Within ML-r²SCAN with HSE06 band edges, C_O in AgSO3F (P21, monoclinic) (in the growth that favours it most) (remark: further charges may be stable) is found to have a defect formation energy of the +2 charge state for EF at the valence band edge of 4.14 eV. S_F in ZnF2 (P42/mnm, tetragonal) (in the growth that favours it most) was studied in ML-r²SCAN with HSE06 band edges (remark: further charges may be stable), where its defect formation energy of the +2 charge state for EF at the valence band edge equals -0.63 eV. Se_i in Bi2Se2O (Pnma, orthorhombic) (in the growth that favours it most) was studied in ML-r²SCAN+rVV10 with HSE06 band edges (remark: further charges may be stable), where its defect formation energy of the +2 charge state for EF at the valence band edge equals 0.40 eV. Cu_i in beta-WO3 (Pbcn, orthorhombic) (in the growth that favours it most) was studied in ML-r²SCAN with HSE06 band edges (remark: further charges may be stable), where its defect formation energy of the +2 charge state for EF at the valence band edge equals -3.97 eV. Interstitial Te in K2PbTe2 (P21/c) (in the growth that favours it most) was studied in ML-r²SCAN+rVV10 with HSE06 band edges (remark: further charges may be stable), where its defect formation energy of the +2 charge state for EF at the valence band edge equals 0.56 eV. V on Cd's site in Cd2V2Se7 (P21/c) (in the growth that favours it most) was studied in ML-r²SCAN with HSE06 band edges (remark: further charges may be stable), where its defect formation energy of the +2 charge state for EF at the valence band edge equals 0.14 eV. Within ML-r²SCAN with HSE06 band edges, B_C in SiC (P63mc, hexagonal) (in the growth that favours it most) (remark: further charges may be stable) is found to have a defect formation energy of the +2 charge state for EF at the valence band edge of 2.08 eV. Within ML-r²SCAN with HSE06 band edges, V_Zn in ordered Cd0.125Zn0.875S (F-43m, cubic) (in the growth that favours it most) (remark: further charges may be stable) is found to have a defect formation energy of the +2 charge state for EF at the valence band edge of 1.48 eV.